Estimated by a model fitted to DFT

ML-predicted DFT-HSE06 gives the hafnium–silicon complex (HfZr–SiO) in m-zirconia a binding energy (positive if they attract) (Hf_Zr(0) + Si_O(-1) → Hf_Zr–Si_O(-1)) of 0.03 eV.
ML-DFT-HSE06 predicts that the niobium–silicon complex (NbHf–SiHf) in hafnium oxide (HfO2) [Pca21] has a binding energy (positive if they attract) (Nb_Hf(-1) + Si_Hf(0) → Nb_Hf–Si_Hf(-1)) of 0.1 eV.
surrogate DFT-HSE06 predicts that the tin–yttrium complex (SnAl–YAl) in wurtzite aluminum nitride has a binding energy (positive if they attract) (Sn_Al(+1) + Y_Al(0) → Sn_Al–Y_Al(+1)) of -0.02 eV.
ML-DFT-HSE06 gives Ni on Al's site next to Se on O's site in alpha-Al2O3 [R-3c] a binding energy (positive if they attract) (Ni_Al(-3) + Se_O(0) → Ni_Al–Se_O(-3)) of 1.16 eV.
ML-estimated DFT-HSE06 predicts that the tantalum–tellurium complex (TaGe–TeGe) in germanium-I has a binding energy (positive if they attract) (Ta_Ge(+1) + Te_Ge(+2) → Ta_Ge–Te_Ge(+3)) of -0.48 eV.
surrogate DFT-HSE06 gives the arsenic–beryllium complex (AsSi–BeSi) in low quartz (silica) a binding energy (positive if they attract) (Fermi level at mid-gap) of 2.58 eV.
ML-DFT-HSE06 predicts that the manganese–zinc complex (MnTi–ZnSr) in tetragonal strontium titanate has a binding energy (positive if they attract) (Fermi level at the conduction band's bottom) of -0.07 eV.
surrogate DFT-HSE06 predicts that the tantalum–vacancy complex (TaB–VB) in h-boron nitride [P63/mmc] has a binding energy (positive if they attract) (Ta_B(+2) + v_B(0) → Ta_B–v_B(+2)) of 2.82 eV.